# Properties predicted by machine learning for real and hypothetical materials (not calculations)

Crystal; Symmetry; System; Functional; Remark; Result
BaB4O7; Pmn21; -; ML-r2SCAN0; -; electronic permittivity 2.94
Ag2ZnSiTeS3; Cm; -; ML-DFT-r2SCAN; -; bulk modulus 60 GPa
amorphous Hf83Zr11La6 oxynitride with 42% N; -; -; ML-r2SCAN+rVV10; a learned potential made the glass; Young's modulus 155 GPa
HfIrAs; Pnma; -; ML-r2SCAN, quasi-harmonic to first order; -; mean linear thermal expansion at 300 K by r2SCAN 9.2 10⁻⁶/K
C2Cl4F2; C2/m; -; ML-DFT-HSE06; -; predicted band gap 6.48 eV
β-Al0.25In0.5Ga1.25O3/β-Ga0.5Al1.5O3 heterojunction on a (010) β-Sc2O3 substrate; -; -; an ML model of a dielectric-dependent hybrid+SOC; this method failed a lab check; hole barrier from the first layer into the second 0.36 eV
amorphous niobium silicon hafnium oxide (Nb0.63Si0.26Hf0.11O2.315); -; -; ML-r2SCAN+rVV10; a learned potential made the glass; density 4.09 g/cm³
K2Ta3O5Cl7; R32; -; ML-DFT-r2SCAN; -; hole mass 4.5 m_e
W(110) on TaN(110) (rock salt structure); -; -; ML-r2SCAN+rVV10; this method failed a lab check; work of separation 4.81 J/m²
ZrIr3/c-BN(110) Schottky contact; -; -; ML-DFT-r2SCAN; -; interface energy 3.61 J/m²
AlCrO4F; R3m; -; ML-r2SCAN+rVV10; -; hole mass 3.11 m_e
CsNaTe; P4/nmm; -; ML-r2SCAN+rVV10; -; mean lattice thermal conductivity with one isotope of each element at 300 K by the Boltzmann equation in r2SCAN 1.36 W/(m K)
Ho2OSeF2; R-3m; (10-17) facet, from the bulk band edges; ML-DFT-HSE06; 4f levels left out; ionization energy 6.00 eV
1L TiS3 in contact with TiTe2; -; -; ML-r2SCAN+rVV10 with HSE06 band edges; this method failed a lab check; electron barrier 0.41 eV
Mg2PbI6; P-31m; (20-21) surface; ML-r2SCAN+rVV10; -; surface energy 0.22 J/m2
Ba3Ir(CN)3; P63/m; (11-20) facet, from the bulk band edges; ML-DFT-HSE06; -; ionization energy 2.08 eV